# Output of a DFT surrogate for possibly hypothetical materials (not calculations)

Calculations on a Si vacancy in monoclinic ordered SrGe0.5Si0.5As2 (C2/c) with ML-r²SCAN with HSE06 band edges (remark: further charges may be stable) yield an ε(0/-) − Ev of 0.76 eV.
With ML-DD-RSH-CAM, we obtain for a Eu substitutional on La in rhombohedral lanthanum oxide fluoride (LaOF) (R-3m) (remark: further charges may be stable) an ε(0/-) − Ev of 4.75 eV.
Calculations on an Al substitutional on Zn in cubic ordered Mg0.25Zn0.75S (P-43m) with ML-DD-RSH-CAM (remark: further charges may be stable) yield an ε(0/-) − Ev of 4.39 eV.
With ML-hybrid DFT (HSE06), we obtain for a Li substitutional on Ca in grossite (CA2) (remark: further charges may be stable) an ε(0/-) − Ev of 0.67 eV.
Calculations on Nb on Mo's site in MoTe2 (P-6m2) with ML-DD-RSH-CAM (remark: further charges may be stable) yield an ε(0/-) − Ev of 0.20 eV.
With ML-r²SCAN+rVV10 with HSE06 band edges, we obtain for a Si substitutional on O in rhombohedral sodium calcium oxide (Na12CaO7) (R-3) (remark: further charges may be stable) an ε(0/-) − Ev of 3.23 eV.
With ML-hybrid DFT (HSE06), we obtain for Sb on Sn's site in Ba2SnTe2Se2 (P21/m) (remark: further charges may be stable) an ε(0/-) − Ev of 0.85 eV.
Calculations on Cu on Be's site in BePo (F-43m) with ML-hybrid DFT (HSE06) (remark: further charges may be stable) yield an ε(0/-) − Ev of 0.20 eV.
Calculations on a Nd substitutional on Ti in monoclinic lutetium titanium oxide (Lu2Ti4O11) (C2/c) with ML-r²SCAN with HSE06 band edges (remark: further charges may be stable; 4f levels left out) yield an ε(0/-) − Ev of 1.18 eV.
With ML-r²SCAN+rVV10 with HSE06 band edges, we obtain for a W substitutional on Nb in orthorhombic potassium niobium selenide (K3NbSe4) (Pnma) (remark: further charges may be stable) an ε(0/-) − Ev of 2.49 eV.
With ML-r²SCAN with HSE06 band edges, we obtain for N vacancy in BaSiN2 (Cmce) (remark: further charges may be stable) an ε(0/-) − Ev of 3.20 eV.
With ML-r²SCAN with HSE06 band edges, we obtain for a Gd vacancy in triclinic gadolinium chromium oxide (Gd8Cr7O24) (P-1) (remark: further charges may be stable) an ε(0/-) − Ev of 0.56 eV.